Estimated by a model fitted to DFT

{"compound": "Pm-3m LuMg(110) on Pm-3m NdHg(111)", "method": "ML-estimated r2SCAN+rVV10", "interface separation energy [J/m2]": 2}
{"compound": "Cd (0001)/cubic perovskite-structured KMgF3 (110) interface", "method": "ML-estimated r2SCAN+rVV10", "remark": "this method failed a lab check: a work of adhesion's change between two substrates", "work of interfacial separation per unit area [J/m2]": 0.36}
{"compound": "Pd3Sn (110)/trigonal La2O3 (01-11)", "method": "ML-estimated r2SCAN+rVV10", "remark": "this method failed a lab check: work of separation", "interface separation energy [J/m2]": 1.17}
{"compound": "P-3m1 TiTe2(0001) on Fm-3m Rh2P(111)", "method": "ML-estimated r2SCAN+rVV10", "interface separation energy [J/m2]": 1.46}
{"compound": "ZnGa2S4 (100)/SrMnO3 (100)", "method": "ML-estimated r2SCAN+rVV10", "interface separation energy [J/m2]": 0.83}
{"compound": "Li (110)/TiSi2 (111) (C54 type) interface", "method": "ML-estimated r2SCAN+rVV10", "remark": "this method has passed no lab check, and failed one on pairs that react", "work of interfacial separation per unit area [J/m2]": 1.78}
{"compound": "Nb2O5 (100)/WS2 (0001)", "method": "ML-estimated r2SCAN+rVV10", "interface separation energy [J/m2]": 0.38}
{"compound": "Bi2OS2 (001)/ZnAs2 (100)", "method": "ML-estimated r2SCAN+rVV10", "interface separation energy [J/m2]": 0.4}
{"compound": "P-3m1 BaMg2Sb2(0001) on P63/mmc SrCuAs(0001)", "method": "ML-estimated r2SCAN+rVV10", "interface separation energy [J/m2]": 1.25}
{"compound": "Im-3m Nb(111) on Fm-3m NaBr(100)", "method": "ML-estimated r2SCAN+rVV10", "remark": "this method failed a lab check: work of separation", "interface separation energy [J/m2]": 0.72}
{"compound": "Ni3C (01-12)/Ti (0001)", "method": "ML-estimated r2SCAN+rVV10", "interface separation energy [J/m2]": 5.25}
{"compound": "Pmmn Cu3Al(001) on Pnnm FeAs2(010)", "method": "ML-estimated r2SCAN+rVV10", "remark": "this method failed a lab check: work of separation", "interface separation energy [J/m2]": 1.87}
{"compound": "I4/mcm Co2B(110) on P-6m2 NbN(10-11)", "method": "ML-estimated r2SCAN+rVV10", "interface separation energy [J/m2]": 4.07}
{"compound": "Im-3m Cs(110) on Fm-3m NiO(100)", "method": "ML-estimated r2SCAN+rVV10", "remark": "this method failed a lab check: work of separation", "interface separation energy [J/m2]": 0.3}
{"compound": "Ni3B (010)/Ni3P (101)", "method": "ML-estimated r2SCAN+rVV10", "interface separation energy [J/m2]": 4.44}
{"compound": "NdOBr (001)/Ba2SnO4 (001)", "method": "ML-estimated r2SCAN+rVV10", "interface separation energy [J/m2]": 0.32}
{"compound": "Pnma TiB(001) on P-421m AgYTe2(001)", "method": "ML-estimated r2SCAN+rVV10", "remark": "this method failed a lab check: work of separation", "interface separation energy [J/m2]": 1.75}
{"compound": "NbSe2 (0001)/LaPb3 (111)", "method": "ML-estimated r2SCAN+rVV10", "interface separation energy [J/m2]": 1}
{"compound": "Ta (110)/TiTc (100)", "method": "ML-estimated r2SCAN+rVV10", "interface separation energy [J/m2]": 5.39}
{"compound": "Pd (111)/orthorhombic perovskite-structured LaGaO3 (100) interface", "method": "ML-estimated r2SCAN+rVV10", "remark": "this method failed a lab check: a work of adhesion's change between two substrates", "work of interfacial separation per unit area [J/m2]": 1.42}
{"compound": "Cu (100)/NbO (100)", "method": "ML-estimated r2SCAN+rVV10", "interface separation energy [J/m2]": 3.09}
{"compound": "Pmmn Ag3Sn(001) on Pnma SrCaSi(100)", "method": "ML-estimated r2SCAN+rVV10", "remark": "this method failed a lab check: work of separation", "interface separation energy [J/m2]": 1.33}
{"compound": "P212121 BaGeO3(001) on Cmc21 Mg2PN3(100)", "method": "ML-estimated r2SCAN+rVV10", "interface separation energy [J/m2]": 1.15}
{"compound": "C2/m HgCdO2(11-1) on Pbcn MgNb2O6(010)", "method": "ML-estimated r2SCAN+rVV10", "interface separation energy [J/m2]": 1.12}